Estimates for ideal, clean interfaces

surrogate r2SCAN+rVV10 gives a film of V3Sb(100) on NbSe2(0001) a work of separation W_sep of 2.03 J/m2. surrogate r2SCAN+rVV10 gives a film of hexagonal Co(10-11) on Ag2F(01-11) a work of separation W_sep of 2 J/m2. surrogate r2SCAN+rVV10 gives a film of FeNi3(111) on Ba2Nb5O9(001) a work of separation W_sep of 2.02 J/m2. surrogate r2SCAN+rVV10 gives P63/mmc Ti(10-10) on Fm-3m BaTe(100) (remark: this method failed a lab check: work of separation) a work of separation W_sep of 1.19 J/m2. surrogate r2SCAN+rVV10 gives a film of PtSi(101) on Co2MnSn(111) a work of separation W_sep of 3.8 J/m2. surrogate r2SCAN+rVV10 gives P42/mnm TaO2(100) on F-43m GaP(110) (remark: this method failed a lab check: work of separation) a work of separation W_sep of 0.33 J/m2. surrogate r2SCAN+rVV10 gives P213 RhSi(100) on F-43m BeS(100) (remark: this method failed a lab check: work of separation) a work of separation W_sep of 1.46 J/m2. surrogate r2SCAN+rVV10 gives a film of YH2(110) on LuIr2(100) a work of separation W_sep of 3.27 J/m2. surrogate r2SCAN+rVV10 predicts that a film of NiO(100) on rhombohedral GeTe(11-20) has a work of separation W_sep of 0.82 J/m2. surrogate r2SCAN+rVV10 predicts that a film of TiC(100) on AgGaS2(110) (remark: this method failed a lab check: work of separation) has a work of separation W_sep of 0.68 J/m2. surrogate r2SCAN+rVV10 gives Pm-3m ScRh3(111) on P42/mnm TaO2(101) a work of separation W_sep of 3.63 J/m2. surrogate r2SCAN+rVV10 gives Pm-3m PrCd(110) on Pm-3m ScPd3(100) a work of separation W_sep of 3.14 J/m2.